A fitted model's guesses for materials that may not exist (not simulated directly).

[ML-r2SCAN+U] SrMn(SO4)2 (space group No. 7): hole mass = 14.4 m_e
[ML-HSE06 with spin-orbit coupling where it matters, averaged at 300 K, over all directions] B7AsP6 (space group No. 156): mean hole mass in HSE06 = 0.38 mₑ
[ML-r2SCAN meta-GGA] Cs2KAl3Cl12 (space group No. 166): hole mass = 7.9 m_e
[ML-r2SCAN meta-GGA] La3DyAs2Se3 (space group No. 1): hole mass = 0.55 m_e
[ML-r2SCAN, averaged at 300 K, over all directions] Li4TiSiO6 (space group No. 1): mean hole mass = 5.4 mₑ
[ML-r2SCAN meta-GGA] Ba3NiTa2O9 (space group P-3m1): hole mass = 2.41 m_e
[ML-r2SCAN meta-GGA] Cs2NaCaAl3F14 (space group No. 12): hole mass = 19.9 m_e
[ML-r2SCAN+rVV10] LiAsSe2 (space group P21/c): hole mass = 0.87 m_e
[ML-r2SCAN+U] CoSb3Mo3As4O25 (space group Pm): hole mass = 7.1 m_e
[ML-r2SCAN, without spin-orbit coupling, averaged at 300 K] MgScGaS4 (space group Imma): mean hole mass = 0.97 mₑ
[ML-r2SCAN meta-GGA] Sn6NbOF15 (space group No. 9): hole mass = 5.6 m_e
[ML-r2SCAN meta-GGA] Cs2HgPdF6 (space group No. 139): hole mass = 1.77 m_e
[ML-r2SCAN+rVV10] AuBS2 (space group No. 9): hole mass = 0.64 m_e
[ML-r2SCAN+rVV10] Gd(SeO3)Cl (space group No. 61): hole mass = 4.9 m_e
[an ML model of a calculation of effective masses (r2SCAN on HSE06's structure, without spin-orbit coupling)] K4Zn2SnGe (space group No. 13): mean hole mass = 0.93 mₑ
[ML-r2SCAN meta-GGA] Na5NbO5 (space group C2/c): hole mass = 11.8 m_e
[ML-HSE06 with spin-orbit coupling where it matters, averaged at 300 K, over all directions] BaYAgTe3 (space group Pnma): mean hole mass in HSE06 = 0.45 mₑ
[ML-HSE06 with spin-orbit coupling where it matters, averaged at 300 K, over all directions] Li4Sc3InS8 (space group No. 166), carriers: holes: mean hole mass in HSE06 = 0.82 mₑ
[ML-r2SCAN+rVV10] (ClO2)AsF6 (space group No. 13): hole mass = 21.3 m_e
[ML-r2SCAN+U+rVV10] SrMnCl6 (space group No. 15): hole mass = 4.1 m_e
[ML-r2SCAN+U] Sr2CoTaO6 (space group No. 12): hole mass = 3.5 m_e
[ML-r2SCAN meta-GGA] Mg2SnNb2O8 (space group No. 15): hole mass = 4.4 m_e
[ML-r2SCAN meta-GGA] CeGe7O16 (space group No. 10): hole mass = 2.12 m_e
[ML-r2SCAN meta-GGA] Ba2YO3Br (space group No. 129): hole mass = 2.06 m_e